Estimates, from a fitted model

For each compound: ML-estimated formation enthalpy [eV/atom]; ML-estimated total thermal conductivity [W/(m K)]; ML-estimated bulk modulus B [GPa]
Na2Rb4TeO6 = -1.68, 0.88, 40.0
rhodium monoboride = -0.43, 40.0, 264
CdNb2O6 = -2.58, 2.70, 151
NiAg3 = 0.13, 153, 120
Y0.96Dy0.04IO = -3.02, 3.01, 37.6
InClO = -1.70, 6.3, 37.2
Ti2PdNb = -0.37, 20.5, 153
Ir2Sc3 [P-3m1, no. 164] = -0.87, 13.7, 139
ZrSn4Ni = -0.40, 18.6, 93
rubidium tetrabromopalladate = -1.41, 0.95, 12.1
Hf5H3 [P63/mcm] = -0.40, 19.6, 124
CdFe8S13 = -0.54, 3.47, 72
HBrO4 = -0.04, 2.33, 13.2
Cs2SnBr2.6Cl3.4 = -1.66, 0.59, 10.4
NdLiF4 = -4.04, 4.09, 78
Nd2SrO4 = -3.53, 1.92, 108
Si4Mo = -0.31, 22.9, 175
AsPd [P63/mmc, no. 194] = -0.41, 21.5, 118
Nb2MgC = -0.44, 29.2, 150
PbLa = -0.74, 11.6, 52
AgScSe2 = -1.24, 1.08, 61
Ga2Mg5Te8 = -0.82, 2.44, 33.6
Pt2N2O = 0.14, 25.8, 146
Ca2SiC2 = -0.36, 7.4, 85